Machine-learning estimates, not calculations

sapphire (Al$_{2}$O$_{3}$), complex of a substitutional Y impurity at the Al site and N in an interstitial position by ML-estimated HSE06 (remark: shallow levels aren't counted) -> (2+/+) double donor level above the valence band 1.47 eV
HfO2 (Pca21), Ba migration by the interstitial mechanism, polar orthorhombic, charge +2 by estimated r2SCAN -> migration barrier 1.95 eV
cubic diamond (C), complex of a substitutional Ge atom and Mn in an interstitial position by ML-HSE06 -> E$_{b}$ (isolated defects minus complex) for Ge$_{\mathrm{C}}^{×}$ + Mn$_{\mathrm{i}}^{×}$ → (Ge$_{\mathrm{C}}$–Mn$_{\mathrm{i}}$)$^{×}$ 0.57 eV
CuAu-I ordered In$_{0.5}$Ga$_{0.5}$As (P$\bar{4}$m2, tetragonal), complex of a substitutional Y impurity at the In site and an In vacancy defect, ordered alloy by estimated HSE06 (remark: shallow levels aren't counted) -> (−/2−) double acceptor level above the valence band 0.45 eV
rutile TiO$_{2}$ (P4$_{2}$/mnm, tetragonal), I hopping between interstitial positions, 3+ charge state by estimated r2SCAN -> migration barrier 1.48 eV
zinc-blende AlAs (F$\bar{4}$3m, cubic), complex of a substitutional Ti impurity at the Al site and Cu in an interstitial position by ML-estimated HSE06 (remark: shallow levels aren't counted) -> (+/0) donor level above the valence band 1.43 eV
zinc-blende GaAs, complex of a substitutional P impurity at the As site and vanadium in an interstitial position by surrogate HSE06 -> E$_{b}$ (isolated defects minus complex) for neutral defects 0.2 eV
α-quartz SiO$_{2}$ (P3$_{2}$21, trigonal), vacancy-mediated Se diffusion on the O sublattice, neutral charge state by surrogate r2SCAN -> migration barrier 4.95 eV
c-Si, complex of a substitutional Ag atom and a substitutional In atom by ML-predicted HSE06 (remark: shallow levels aren't counted) -> (0/−) acceptor level above the valence band 0.67 eV
diamond-cubic Ge (Fd$\bar{3}$m, cubic), complex of a substitutional As atom and a substitutional Ca atom by surrogate HSE06 (remark: shallow levels aren't counted) -> (+/−) transition level below the conduction band 0.65 eV
cubic InP (F$\bar{4}$3m, cubic), complex of a substitutional C impurity at the P site and Li in an interstitial position by ML-HSE06 -> E$_{b}$ (isolated defects minus complex) for C$_{\mathrm{P}}$′ + Li$_{\mathrm{i}}^{•}$ → (C$_{\mathrm{P}}$–Li$_{\mathrm{i}}$)$^{×}$ 0.41 eV
zinc-blende BN (F$\bar{4}$3m, cubic), Br hopping between interstitial positions, 1+ charge state by estimated r2SCAN -> migration barrier 2.58 eV
wurtzite AlN (P63mc), interstitial Be next to interstitial vanadium (V, which isn't a vacancy) by surrogate HSE06 -> E$_{b}$ (isolated defects minus complex) for Be$_{\mathrm{i}}^{×}$ + vanadium$_{\mathrm{i}}^{×}$ → (Be$_{\mathrm{i}}$–vanadium$_{\mathrm{i}}$)$^{×}$ 1.05 eV
zinc-blende GaP, complex of a substitutional B impurity at the Ga site and Cr in an interstitial position by ML-predicted HSE06 -> E$_{b}$ (isolated defects minus complex) for p-type limit, E$_{F}$ = E$_{v}$ 0.32 eV
tungstenite (WS$_{2}$) (P6$_{3}$/mmc, hexagonal), complex of a substitutional Fe impurity at the W site and a substitutional Ge impurity at the W site by surrogate HSE06 (remark: shallow levels aren't counted) -> (0/−) acceptor level above the valence band 0.24 eV
CaF2 (Fm-3m), W on Ca's site next to interstitial O by ML-predicted HSE06 -> E$_{b}$ (isolated defects minus complex) for W$_{\mathrm{Ca}}$′ + O$_{\mathrm{i}}$′′ → (W$_{\mathrm{Ca}}$–O$_{\mathrm{i}}$)′′′ -0.22 eV
3C-SiC (F$\bar{4}$3m, cubic), Mg hopping between interstitial positions, 2+ charge state by surrogate HSE06 -> migration barrier 2.56 eV
W (Im-3m), Li migration by the vacancy mechanism, bcc, on W's site, paired with a vacancy of W by ML-predicted r2SCAN -> migration barrier 1.74 eV
wurtzite BeO, complex of an O vacancy defect and Fe in an interstitial position by ML-predicted HSE06 -> E$_{b}$ (isolated defects minus complex) for v$_{\mathrm{O}}$′′ + Fe$_{\mathrm{i}}$′ → (v$_{\mathrm{O}}$–Fe$_{\mathrm{i}}$)′′′ 3.46 eV
rhombohedral LaAlO3 (R-3c), In on La's site next to interstitial H by ML-estimated HSE06 -> E$_{b}$ (isolated defects minus complex) for In$_{\mathrm{La}}^{×}$ + H$_{\mathrm{i}}$′ → (In$_{\mathrm{La}}$–H$_{\mathrm{i}}$)′ 0.4 eV
bixbyite In$_{2}$O$_{3}$ (Ia$\bar{3}$, cubic), complex of a substitutional As impurity at the O site and a substitutional Zn impurity at the In site by ML-HSE06 -> E$_{b}$ (isolated defects minus complex) for As$_{\mathrm{O}}^{•}$ + Zn$_{\mathrm{In}}$′ → (As$_{\mathrm{O}}$–Zn$_{\mathrm{In}}$)$^{×}$ 1.4 eV
β-Si$_{3}$N$_{4}$ (P6$_{3}$/m, hexagonal), Ga hopping between interstitial positions, neutral charge state by estimated r2SCAN -> migration barrier 0.24 eV
alpha-GaN, complex of a substitutional Mo impurity at the Ga site and a substitutional Sn impurity at the Ga site by ML-HSE06 -> E$_{b}$ (isolated defects minus complex) for Mo$_{\mathrm{Ga}}^{×}$ + Sn$_{\mathrm{Ga}}^{•}$ → (Mo$_{\mathrm{Ga}}$–Sn$_{\mathrm{Ga}}$)$^{•}$ 0.06 eV
ordered Hf$_{0.5}$Zr$_{0.5}$O$_{2}$ (Pc, monoclinic), complex of a substitutional Y impurity at the Hf site and N in an interstitial position, ordered alloy by ML-predicted HSE06 (remark: shallow levels aren't counted) -> (3+/2+) triple donor level below the conduction band 4.93 eV
rutile GeO$_{2}$ (P4$_{2}$/mnm, tetragonal), complex of a substitutional Ga impurity at the Ge site and Na in an interstitial position by estimated HSE06 -> E$_{b}$ (isolated defects minus complex) for neutral defects 4.04 eV
MgO (Fm-3m), Be on Mg's site next to Be on Mg's site by ML-HSE06 -> E$_{b}$ (isolated defects minus complex) for neutral defects 0.38 eV
cuprite Cu$_{2}$O (Pn$\bar{3}$m, cubic), Ni hopping between interstitial positions, 3+ charge state by surrogate r2SCAN -> migration barrier 0.71 eV
ZnGaInO$_{4}$ (P2/m, monoclinic), complex of a substitutional Ti impurity at the Ga site and Be in an interstitial position, ordered alloy by estimated HSE06 -> E$_{b}$ (isolated defects minus complex) for Ti$_{\mathrm{Ga}}^{•}$ + Be$_{\mathrm{i}}^{••}$ → (Ti$_{\mathrm{Ga}}$–Be$_{\mathrm{i}}$)$^{•••}$ -0.69 eV
tetragonal SrTiO3 (I4/mcm), W on Ti's site next to interstitial F by estimated HSE06 -> E$_{b}$ (isolated defects minus complex) for W$_{\mathrm{Ti}}^{••}$ + F$_{\mathrm{i}}^{•}$ → (W$_{\mathrm{Ti}}$–F$_{\mathrm{i}}$)$^{•••}$ -0.13 eV
monoclinic ZrO$_{2}$ (P2$_{1}$/c, monoclinic), complex of a substitutional Be impurity at the Zr site and F in an interstitial position by ML-estimated HSE06 -> E$_{b}$ (isolated defects minus complex) for neutral defects 0.71 eV
2H-WSe$_{2}$ (P6$_{3}$/mmc, hexagonal), complex of a substitutional Nb impurity at the W site and a substitutional Ti impurity at the W site by ML-estimated HSE06 -> E$_{b}$ (isolated defects minus complex) for Nb$_{\mathrm{W}}$′ + Ti$_{\mathrm{W}}$′′ → (Nb$_{\mathrm{W}}$–Ti$_{\mathrm{W}}$)′′′ -1.05 eV
rutile SnO2 (P42/mnm), Br on O's site next to Zn on Sn's site by ML-predicted HSE06 (remark: shallow levels aren't counted) -> (4+/3+) transition level above the valence band 0.2 eV